Values estimated by a neural network for real and hypothetical materials.

We ran ML-r2SCAN on melt-quenched amorphous ZrSiAsTe (atomic ratio Zr:Si:As:Te = 18:6:47:29) (remark: a learned potential made the glass) and found that its static dielectric constant is 20.1.
When amorphous Y64Se36 oxide is calculated with ML-r2SCAN (remark: a learned potential made the glass), the static dielectric constant is 14.7.
We ran ML-r2SCAN on melt-quenched amorphous Si–Al–Sr–O–N (32.6 at.% Si, 4 at.% Al, 3.2 at.% Sr, 31.9 at.% O and 28.3 at.% N) (remark: a learned potential made the glass) and found that its static dielectric constant is 7.34.
We ran ML-r2SCAN on amorphous Ge41S41Se18 (remark: a learned potential made the glass) and found that its static dielectric constant is 11.6.